{"compound": "magnesium metatitanate", "space_group": "R3c", "system": "Fe on the Mg site", "method": "ML-HSE06", "remark": "further charges may be stable", "(+1/0) charge transition level above the VBM [eV]": 3.35}
{"compound": "P4/mmm TiAl(101) on P-3m1 Ba3MgNb2O9(11-20)", "method": "ML-r2SCAN+rVV10 with HSE06 band edges", "remark": "this method failed a lab check", "barrier height ΦBn [eV]": 0.19}
{"compound": "amorphous Si0.6Ti0.4S1.22N0.52 on GaN", "method": "ML-r2SCAN with hybrid band edges", "remark": "a learned potential made the glass; this method failed a lab check", "conduction band offset (Si0.6Ti0.4S1.22N0.52 relative to GaN) [eV]": 1.19}
{"compound": "monolayer BiOI on Pt(111)", "method": "ML-r2SCAN+rVV10 with HSE06 band edges", "remark": "this method failed a lab check", "barrier height ΦBn [eV]": -0.13}
{"compound": "Sr3Hf3Ti14O37", "space_group": "I222", "system": "Ti migration by the vacancy mechanism, charge: 2, path: the easiest", "method": "ML-r2SCAN on a learned potential's paths", "migration energy [eV]": 1.96}
{"compound": "La(111) on BaF2(110) (fluorite structure)", "method": "ML-r2SCAN+rVV10 with HSE06 band edges", "barrier height ΦBn [eV]": 1.80}
{"compound": "solid solution of iodine in ruthenium at a temperature of 400 K", "method": "ML-r²SCAN", "free energy of grain boundary segregation [eV]": -1.48}
{"compound": "amorphous Y59Zr39P2 oxide", "method": "ML-r²SCAN", "remark": "a learned potential made the glass", "low-frequency dielectric constant": 20.4}
{"compound": "Cu2HgSiSeS3", "space_group": "Pmn2_1", "method": "ML-r2SCANh", "remark": "without LO-TO splitting", "maximum zone-center phonon frequency (no LO-TO splitting) [cm⁻¹]": 514}
{"compound": "1L-h-BN contacted by PtTe2", "method": "ML-r2SCAN+rVV10 with HSE06 band edges", "remark": "this method failed a lab check", "barrier height ΦBn [eV]": 3.18}
{"compound": "CaAl5Cu5As5", "space_group": "R3m", "method": "ML-r²SCAN", "shear modulus [GPa]": 43.8}
{"compound": "Zr4SnB", "space_group": "P3m1", "method": "ML-r²SCAN", "shear modulus [GPa]": 60}
{"compound": "NaSr3RuO6", "space_group": "R-3c", "method": "ML-r²SCAN", "shear modulus [GPa]": 60}
{"compound": "Er5Si3 contact to Si (110)", "method": "ML-r2SCAN with HSE06 band edges", "remark": "this method failed a lab check; 4f levels left out", "barrier height ΦBn [eV]": 0.36}
{"compound": "monolayer h-BN on ZrSiTe", "method": "ML-r2SCAN+rVV10 with HSE06 band edges", "remark": "this method failed a lab check", "barrier height ΦBn [eV]": 3.74}
{"compound": "HgCd2Se2S", "space_group": "Cmc2_1", "system": "In on the Cd site", "method": "ML-DD-RSH-CAM", "remark": "further charges may be stable", "(+1/0) charge transition level above the VBM [eV]": 1.63}
{"compound": "HgCd2Te2Se", "space_group": "Cmc21", "system": "Tm on Cd's site", "method": "ML-HSE06", "remark": "further charges may be stable; 4f levels left out", "(+1/0) charge transition level above the VBM [eV]": 0.99}
{"compound": "ordered In0.3Ga0.7", "space_group": "C2/m", "method": "ML-r²SCAN", "formation enthalpy [eV atom⁻¹]": 0.11}
{"compound": "AlYSiON glass (25.5 at.% Al, 8.8 at.% Y, 7.5 at.% Si, 41.3 at.% O and 16.9 at.% N)", "method": "an ML model of a learned potential", "density [g/cm^3]": 3.51}
{"compound": "P21/m TaSe3(10-1) on P63/mmc TaTe2(0001)", "method": "ML-r2SCAN+rVV10", "remark": "this method failed a lab check", "work of separation [J/m²]": 0.26}
{"compound": "Co3(SeO3)3·H2O", "space_group": "P-1", "method": "ML-r2SCAN+U+rVV10", "average linear thermal expansion coefficient at 300 K [×10⁻⁶ K⁻¹]": 12.7}
{"compound": "AlAmTeO6", "space_group": "P-1", "method": "ML-HSE06", "optical permittivity ε_opt": 3.80}
{"compound": "Cs2CeO3", "space_group": "C2/m", "method": "ML-HSE06", "estimated energy band gap [eV]": 3.88}
{"compound": "crystalline CdWN2 on amorphous ZrO2", "method": "ML-r²SCAN", "remark": "a learned potential made the glass; this method failed a lab check", "EWF [eV]": 4.05}
{"compound": "rhombohedral CdCN2 (11-20) on a cubic FeSi (100) substrate", "method": "ML-r2SCAN+rVV10 with HSE06 band edges", "valence band discontinuity ΔEv (positive if higher in CdCN2) [eV]": -1.02}
{"compound": "I in hcp Co at 600 K", "method": "ML-r²SCAN", "free energy of grain boundary segregation [eV]": -1.16}
{"compound": "Bi2Ni7O10", "space_group": "P2_1", "method": "ML-r2SCAN+U", "shear modulus [GPa]": 61}
{"compound": "amorphous Ge43Si13Sb32As12", "method": "ML-r2SCAN with HSE06's shift", "remark": "a learned potential made the glass; this method failed a lab check", "estimated E_Tauc [eV]": 0.36}
{"compound": "Th2Ni2Pd", "space_group": "P4/mbm", "method": "ML-HSE06", "estimated energy band gap [eV]": 0.00}
{"compound": "TiZn2 contact to 6H-SiC (0001)", "method": "ML-r2SCAN with HSE06 band edges", "remark": "this method failed a lab check", "barrier height ΦBn [eV]": 0.72}
{"compound": "HfZr2Ag6O9", "space_group": "F-43m", "method": "ML-r²SCAN", "formation enthalpy [eV atom⁻¹]": -1.78}
{"compound": "SrGaInS4", "space_group": "P4/nbm", "method": "ML-r2SCAN and r2SCAN+rVV10", "static εr": 9.4}